Learned estimates of DFT results for possibly hypothetical materials (not first-principles results)

Calculations on intermetallic Pt2ZnIn2 [Immm] with ML-r²SCAN yield a plasma frequency of 7.0 eV. Calculations on the zinc-blende BeTe(110)/perovskite LaLuO3(100) heterojunction with ML-r²SCAN+rVV10 with HSE06 band edges yield a valence offset (film less substrate) of 2.9 eV.